Machine-learning estimates, not calculations

1. wurtzite AlN [P6_3mc, No. 186], interstitial vanadium diffusion, charge state +3: ML-r2SCAN migration barrier 2.1 eV
2. monoclinic HfO2 [P2_1/c, No. 14], interstitial As (As_i) diffusion, charge state +5: ML-estimated HSE06 migration barrier 2.95 eV
3. zircon-type HfSiO4 [I4_1/amd, No. 141], interstitial I (I_i) diffusion, charge state -1: ML-HSE06 migration barrier 0.3 eV
4. θ-Al2O3 [C2/m, No. 12], diffusion of Al-site As via Al vacancies, charge state -3: ML-r2SCAN migration barrier 2.92 eV
5. zinc-blende GaAs [F-43m, No. 216], interstitial Ag (Ag_i) diffusion, charge state +2: ML-HSE06 migration barrier 0.49 eV
6. Ge [Fd-3m], P migration by the interstitial mechanism, diamond-cubic, charge -1: surrogate r2SCAN migration barrier 0.61 eV
7. zinc-blende InP [F-43m, No. 216], interstitial Pd (Pd_i) diffusion, charge state +1: ML-estimated r2SCAN migration barrier 0.49 eV
8. monoclinic ZrO2 [P2_1/c, No. 14], diffusion of Zr-site Zn via Zr vacancies, charge state -6: ML-predicted HSE06 migration barrier 2.18 eV